Surrogate-model predictions

compound  symmetry  case  theory  remark  result
GaP  F-43m  As interstitial [+1], zinc-blende  estimated r2SCAN  -  rate-limiting migration barrier 0.6 eV
YF3  -  interstitial Pd carrying total charge +2, orthorhombic  surrogate HSE06  -  hopping barrier for long-range diffusion 1.7 eV
2H-WS2  -  Al on W's site next to Re on W's site  surrogate HSE06  shallow levels aren't counted  -1/-2 level, VBM-referenced 0.59 eV
2H-WSe2  P63/mmc  C occupying one Se site as a nearest neighbour of the Mg_W substitutional defect  surrogate HSE06  shallow levels aren't counted  transition level below conduction band (-1/-2) 0.62 eV
diamond  -  arsenic in place of one carbon atom next to interstitial nickel  ML-HSE06  -  pair binding energy (As_C(0) + Ni_i(-1) → As_C–Ni_i(-1)) 2.64 eV
CdTe  F-43m  F atom at an interstitial site with charge -1, zinc-blende  surrogate r2SCAN  -  kinetic barrier to long-range diffusion 0.92 eV
4H-SiC  -  O at an interstitial site and an interstitial Cu atom side by side  ML-HSE06  shallow levels aren't counted  transition level above valence band (+1/-1) 2.14 eV
antiferrodistortive SrTiO3  -  Na atom at an interstitial site beside Mn in place of one Ti atom  ML-estimated HSE06  shallow levels aren't counted  location of ε(+3/+2) above the valence band edge 0.43 eV